Surrogate-model predictions

| crystal | theory | remark | W$_{sep}$ [J/m²] |
|---|---|---|---|
| Cmcm ScGe$_2$(021)/Cmce Ga(001) interface | surrogate r2SCAN+rVV10 | - | 1.49 |
| P42/mnm CoGa3(111) on P63mc BeO(10-10) | surrogate r2SCAN+rVV10 | this method failed a lab check: work of separation | 0.73 |
| Im$\bar{3}$m K(110)/Pnma HfSi(110) interface | surrogate r2SCAN+rVV10 | - | 0.86 |
| Pnma Ni$_2$Si(101)/I4$_1$/amd NbBO$_4$(110) interface | surrogate r2SCAN+rVV10 | this method failed a lab check: work of separation | 1.51 |
| interface between Ga(010) and Ca-terminated CaTiO$_3$(010) | surrogate r2SCAN+rVV10 | this method failed a lab check: a work of adhesion's change between two substrates | 0.88 |
| R$\bar{3}$m NaInS$_2$(10$\bar{1}$1)/I4/mmm Bi$_2$O$_2$Te(101) interface | surrogate r2SCAN+rVV10 | - | 0.64 |
| R$\bar{3}$m HgIn(10$\bar{1}$4)/Fm$\bar{3}$m Fe$_3$Al(100) interface | surrogate r2SCAN+rVV10 | - | 2.24 |
| R-3m RbTbS2(10-14) on P42/mnm TiO2(100) | surrogate r2SCAN+rVV10 | - | 0.66 |